compound	symmetry	theory	electron density of states mass [m_e]
C13H7Br2FO2	P21	ML-r²SCAN+rVV10	7.1
Ge2 Mg1 S6 Te3 Tl2	Ibam	ML-r²SCAN+rVV10	1.32
Br4 H10 O4 Si9	P-1	ML-r²SCAN+rVV10	3.1
TiWO4	C2/m	ML-DFT-HSE06	2.02
Ag1 Mg1 N6 Se2	C2/m	ML-DFT-r2SCAN	5.7
Cu1 S12 Tl1 Zn10	Cm	ML-DFT-r2SCAN	0.208
BaNd2BeO5	P21/c	ML-DFT-r2SCAN	1.39
titanite-type CaAlTaO5	-	ML-DFT-r2SCAN	1.94
F6 Mg2 Zn1	C2/c	ML-r²SCAN+U	0.57
Cd2 Li2 S4 Sr1	C2/m	ML-r²SCAN+rVV10	0.32
Cd1 Se2 Sr1	Pnma	ML-r²SCAN+rVV10	0.226
C1 I2 O4 Sr3	Amm2	ML-DFT-r2SCAN	0.56
Ba1 O5 Si1 Ti1	P-1	ML-DFT-r2SCAN	4.8
Br7 Se1 V3	Cm	ML-r²SCAN+U+rVV10	6.8
Ag2 Ba1 S4 Ti1	I222	ML-DFT-r2SCAN	1.86
Li9 Mo13 O24	C2/m	ML-r²SCAN+U	6.3
F3 I1 Th1	Pnma	ML-DFT-r2SCAN	14.9
La1 N5 Si3	P212121	ML-DFT-r2SCAN	8.0
Bi1 Br6 Ir1	Pnma	ML-r²SCAN+rVV10	2.11
S1 Sb2 Te2	R3m	ML-r²SCAN+rVV10	0.44
P2 Rb1 S6 Sc1	P-1	ML-DFT-r2SCAN	3.4
Mo1 O6 Ra2 Zn1	Fm-3m	ML-DFT-r2SCAN	3.7
O6 P1 Y3	R-3	ML-r²SCAN+U	4.6
C12H9ClN2S	P-1	ML-r²SCAN+rVV10	6.2
magnesium bromide (MgBr2)	P42/nmc	ML-r²SCAN+rVV10	0.30
Rb2Ba3Ta2W2O15	P-3m1	ML-DFT-r2SCAN	2.38
Al1 Nb3 O24 P6	R3	ML-DFT-r2SCAN	9.9
RbNaSe	P4/nmm	ML-r²SCAN+rVV10	0.250
C12 Cl2 Ga1 I12 N1	P21	ML-r²SCAN+rVV10	2.9
C15H15IBi2O4	Cc	ML-r²SCAN+rVV10	5.9
Cu1 H6 Hf4 N8	P21/c	ML-r²SCAN+rVV10	3.6
rubidium hexachloroplatinate(IV) (Rb2PtCl6)	C2/c	ML-DFT-r2SCAN	2.53